Estimates, from a fitted model

ML-estimated bandgap [eV]
Cs2SnBr0.38Cl5.62 4.3
CuAl₀.₀₇Ga₀.₉₃Te₂ (copper aluminum gallium telluride) 1.3
Cu₀.₆₈Ga₀.₃₂In₀.₃₂Ge₀.₃₅S₂ 2.0
Sn₀.₉₈Ge₀.₀₂S 1.1
Rb3PW3O13 3.3
Ba₂PrInS₀.₁₅Se₄.₈₅ 2.3
CsCu₂TeO₆ 2.3
Bi2S2.7Te0.3 0.74
Rb₂HIn₀.₉Nd₀.₁Cl₆ 4.7
Ba₂Au₄H₂O₉ 2.2
Tl₅Hg₂I₄Br₂Cl₃ 2.6
Fe0.92Ni0.08Te (space group P4/nmm) 0.46
In₂FeS₃.₈₈Se₀.₁₂ 1.4
LiCuHgSnS4 1.2
NaVO₂.₇₅Se₀.₂₅ 2.1
W₀.₈₅Sn₀.₁₅O₃ (tungsten tin oxide) 3.3